Machine-learning estimates, not calculations

Compound & Functional & Remark & Work of separation W$_{sep}$ [J m⁻²] \\
\hline
Be(0001) on top of Cu$_{2}$WS$_{4}$(001) & ML-r2SCAN+rVV10 & this method failed a lab check: work of separation & 0.2 \\
InI(010) on top of SiO$_{2}$(100) (I-42d) & ML-r2SCAN+rVV10 & - & 1.1 \\
V$_{3}$Sn(111) on top of DyH$_{2}$(111) & ML-r2SCAN+rVV10 & - & 2.4 \\
R-3m SrCN2(01-12) on P21/c La2Si2O7(011) & ML-r2SCAN+rVV10 & - & 0.9 \\
NiSb$_{2}$(010) on top of LaYO$_{3}$(110) & ML-r2SCAN+rVV10 & this method failed a lab check: work of separation & 0.8 \\
ZrTe$_{2}$(0001) on top of Nd$_{2}$O$_{2}$S(0001) & ML-r2SCAN+rVV10 & this method failed a lab check: work of separation & 0.6 \\
PtAl(110) on top of cubic C(110) & ML-r2SCAN+rVV10 & this method failed a lab check: work of separation & 3.7 \\
Co$_{2}$AlSi$_{2}$(01-11) on top of TaNi$_{2}$(110) & ML-r2SCAN+rVV10 & - & 3.9 \\
P63/mmc Ru(10-10) on P42/mmc PtS(110) & ML-r2SCAN+rVV10 & this method failed a lab check: work of separation & 3 \\
interface between Re(0001) and MnP-type IrSi(011) & ML-r2SCAN+rVV10 & this method has passed no lab check, and failed one on pairs that react & 3.9 \\
NdSe(100) on top of PrCd(100) & ML-r2SCAN+rVV10 & - & 1.4 \\
Li$_{2}$Te(111) on top of GaGeTe(0001) & ML-r2SCAN+rVV10 & - & 0.2 \\
Hf$_{2}$Ge(112) on top of Sc$_{3}$InN(111) & ML-r2SCAN+rVV10 & - & 3.1 \\
WN(0001) on top of YbIn(110) & ML-r2SCAN+rVV10 & - & 3.3 \\
NbPd$_{3}$(112) on top of ScB$_{2}$(0001) & ML-r2SCAN+rVV10 & - & 4.9 \\
C2/c CaAl4O7(100) on R-3m Ba3Nb2O8(0001) & ML-r2SCAN+rVV10 & - & 1.1 \\
ZnPtF$_{6}$(01-12) on top of TcP$_{3}$(100) & ML-r2SCAN+rVV10 & - & 0.9 \\
CaCN$_{2}$(11-20) on top of CaNb$_{2}$O$_{6}$(100) & ML-r2SCAN+rVV10 & - & 1.2 \\
Pm-3m TmIn3(111) on Fm-3m Rh(111) & ML-r2SCAN+rVV10 & - & 3.5 \\
Ga(111) on top of InGaN$_{2}$(100) [wurtzite (11-20)] & ML-r2SCAN+rVV10 & this method failed a lab check: work of separation & 2 \\
TiB$_{2}$(0001) on top of Ti$_{3}$AlN(110) & ML-r2SCAN+rVV10 & - & 6.6 \\
LaRh$_{2}$(110) on top of Mo(100) & ML-r2SCAN+rVV10 & - & 4.3 \\
R-3m MoB2(10-14) on P4/mbm Nb3Si2(100) & ML-r2SCAN+rVV10 & - & 3.7 \\
Ta$_{2}$B(211) on top of BaNb$_{4}$O$_{6}$(001) & ML-r2SCAN+rVV10 & - & 2.2 \\
Fe$_{3}$Al$_{2}$Si$_{4}$(001) on top of V$_{3}$B$_{4}$(112) & ML-r2SCAN+rVV10 & - & 3.8 \\
AgInS$_{2}$(110) on top of ilmenite-type CaSnO$_{3}$(10-14) & ML-r2SCAN+rVV10 & - & 1.1 \\
Pm-3m NbO(110) on P42/mnm GeO2(100) & ML-r2SCAN+rVV10 & this method failed a lab check: work of separation & 1.9 \\
MnPt(110) on top of CuTe(001) & ML-r2SCAN+rVV10 & - & 1.3 \\
ThRh$_{3}$(110) on top of ZnGa$_{2}$O$_{4}$(110) & ML-r2SCAN+rVV10 & this method failed a lab check: work of separation & 3.1 \\
CaCO$_{3}$(0001) on top of Bi$_{2}$O$_{2}$Se(103) & ML-r2SCAN+rVV10 & - & 0.6 \\
As$_{2}$S$_{3}$(010) on top of Mg$_{2}$Sn(111) & ML-r2SCAN+rVV10 & - & 0.6 \\
SrSn(001) on top of RbLuO$_{2}$(0001) & ML-r2SCAN+rVV10 & this method failed a lab check: work of separation & 0.3 \\